crystal	symmetry	method	atomic volume [Å³ per atom]
Rb2Ga2Sb2O7	P-3	ML-DFT (r2SCAN)	19.0
NiP8Pt7Au8	R-3m	ML-DFT (r2SCAN)	17.2